{"compound": "non-crystalline Ge0.38Y0.37La0.25O1.69", "method": "ML-r2SCAN+rVV10", "remark": "a learned potential made the glass", "dens. [g/cc]": 5.29}
{"compound": "a-Ni0.6Fe0.09B0.25P0.06", "method": "ML-DFT-r2SCAN", "remark": "a learned potential made the glass", "dens. [g/cc]": 7.80}
{"compound": "a-Zr0.76Pt0.03Si0.05B0.16", "method": "ML-DFT-r2SCAN", "remark": "a learned potential made the glass", "dens. [g/cc]": 6.57}
{"compound": "non-crystalline Ta0.05As0.05Sb0.1Te0.8", "method": "ML-r2SCAN+rVV10", "remark": "a learned potential made the glass", "dens. [g/cc]": 5.83}
{"compound": "non-crystalline Sn0.75Zn0.17Al0.08O1.79", "method": "ML-r2SCAN+rVV10", "remark": "a learned potential made the glass", "dens. [g/cc]": 6.28}
{"compound": "non-crystalline Ta0.33Al0.3Zr0.25Sc0.12O1.955", "method": "ML-r2SCAN+rVV10", "remark": "a learned potential made the glass", "dens. [g/cc]": 5.82}
{"compound": "non-crystalline Ge0.42Te0.18Se0.4", "method": "ML-r2SCAN+rVV10", "remark": "a learned potential made the glass", "dens. [g/cc]": 4.83}
{"compound": "non-crystalline CaAlSiOxNy (Ca:Al:Si = 48:46:6, O:N = 20:80)", "method": "ML-r2SCAN+rVV10", "remark": "a learned potential made the glass", "dens. [g/cc]": 2.96}